Estimated by a model fitted to DFT

At the ML-estimated r²SCAN+rVV10 level, Nb4N5 (100) with a GdSb (100) overlayer shows a W_sep of 1.8 J/m².
At the ML-estimated r²SCAN+rVV10 level, MgAl2Se4 (0001) with an YMg (110) overlayer (remark: this method failed a lab check: work of separation) shows a W_sep of 0.7 J/m².
At the ML-estimated r²SCAN+rVV10 level, TaN (11-20) (P-62m) with a Ni3Sn4 (001) overlayer shows a W_sep of 1.9 J/m².
According to ML-estimated r²SCAN+rVV10, TiIr3 (111) with a Pt (110) overlayer has a W_sep of 4.4 J/m².
According to ML-estimated r²SCAN+rVV10, Fd-3m ScNi2(111) on P6/mmm MgB2(0001) has a W_sep of 4.8 J/m².
At the ML-estimated r²SCAN+rVV10 level, I41/amd YSi2(101) on I4/mcm CuAl2(101) shows a W_sep of 2 J/m².
At the ML-estimated r²SCAN+rVV10 level, Pca21 HfO2(100) on Fm-3m TbN(100) shows a W_sep of 1.9 J/m².
At the ML-estimated r²SCAN+rVV10 level, OsSb2 (110) with a Cu3NbS4 (110) overlayer shows a W_sep of 0.9 J/m².